Estimated by a model fitted to DFT

compound	system	method	remark	(0/-) thermodynamic transition level above the valence band edge [eV]
4H-silicon carbide	C–Na complex (C_i–Na_i)	ML-estimated HSE06 hybrid DFT	shallow levels aren't counted	2.11